{"formula": "CuHg2GaSe4", "sg": "Pmn2_1", "case": "interchange of one Cu atom and one Hg atom, charge: 0", "xc": "ML-r²SCAN", "E_f (close antisite pair) [eV]": 0.13}
{"formula": "FrBiF4", "sg": "I41/a", "case": "Bi and Fr on each other's sites, charge: 0", "xc": "ML-r²SCAN", "E_f (close antisite pair) [eV]": 1.87}
{"formula": "ordered In0.5Al0.5Sb", "sg": "I-42d", "case": "interchange of one Al atom and one In atom, charge: 0", "xc": "ML-r2SCAN+rVV10", "E_f (close antisite pair) [eV]": 0.07}
{"formula": "MgPt7As2", "sg": "I4/mmm", "case": "interchange of one Pt atom and one Mg atom, charge: 0", "xc": "ML-r²SCAN", "E_f (close antisite pair) [eV]": 1.44}
{"formula": "Nd2BeO3", "sg": "Immm", "case": "interchange of one Nd atom and one Be atom, charge: 0", "xc": "ML-r²SCAN", "E_f (close antisite pair) [eV]": 5.55}
{"formula": "ordered Hf0.5Zr0.5Ga3", "sg": "P4/mmm", "case": "interchange of one Hf atom and one Ga atom, charge: 0", "xc": "ML-r²SCAN", "E_f (close antisite pair) [eV]": 1.92}
{"formula": "Sm2ScSi2", "sg": "P4/mbm", "case": "Si and Sm on each other's sites, charge: 0", "xc": "ML-r²SCAN", "E_f (close antisite pair) [eV]": 4.64}
{"formula": "Pd2In3", "sg": "P-3m1", "case": "interchange of one Pd atom and one In atom, charge: 0", "xc": "ML-r²SCAN", "E_f (close antisite pair) [eV]": 1.84}
{"formula": "sillenite Bi12GeO20", "case": "interchange of one Bi atom and one Ge atom, charge: 0", "xc": "ML-r²SCAN", "E_f (close antisite pair) [eV]": 1.74}
{"formula": "Ba6Zr3Mn2RuS18", "sg": "P3m1", "case": "interchange of one S atom and one Ba atom, charge: 0", "xc": "ML-r2SCAN+rVV10", "E_f (close antisite pair) [eV]": 4.08}
{"formula": "Zr3CO8", "sg": "I-42m", "case": "interchange of one C atom and one Zr atom, charge: 0", "xc": "ML-r²SCAN", "E_f (close antisite pair) [eV]": 4.37}
{"formula": "Tc3MoS4", "sg": "Pnma", "case": "interchange of one S atom and one Mo atom, charge: 0", "xc": "ML-r2SCAN+rVV10", "E_f (close antisite pair) [eV]": 4.25}